Estimates, from a fitted model

Columns: ML-estimated elastic modulus [GPa]; ML-estimated thermal conductivity λ [W/(m K)]; ML-estimated Debye temperature [K]; ML-estimated highest phonon frequency [cm⁻¹]
Pr-Ho compound Pr0.8Ho0.2: 43.1 9.2 150 125
Sn3Bi4PbWO16: 118 1.17 310 820
Li3NbVCrPb3: 86 2.17 230 373
Sb2Se5: 28.8 0.96 170 254
ZrTi4B4N (Fm-3m): 407 40.3 790 851
F19Ir4Pt: 37.0 2.03 200 712
TiNb4PN4 (Fm-3m): 372 16.7 520 614
Co0.22Cu0.78: 152 75 350 273
Mg-Ir compound MgIr: 187 102 320 308
nickel platinum oxide Ni0.08Pt0.92O2: 209 33.1 390 730
Ti2AlC0.47N0.53: 289 31.1 740 648
CaSeO3: 85 2.17 380 806
Zr-Co-Ga compound Zr2Co3Ga: 179 13.5 370 281
B5.95GdSi0.05 (Pm-3m): 223 31.3 620 1303
titanium vanadium carbide Ti0.4V0.6C: 482 27.7 900 715
Si6Sb: 124 14.7 440 505
Eu4Fe4Pb: 57 1.31 190 226
Ni4Y3Ge4: 152 11.4 360 259
titanium chromium carbide Ti0.7Cr0.3C0.91 (Fm-3m): 442 20.9 880 697
molybdenum oxide Mo2O3: 225 22.1 500 657
ZnSnSe2: 49.8 1.64 210 220
AlSiMo: 301 13.5 590 449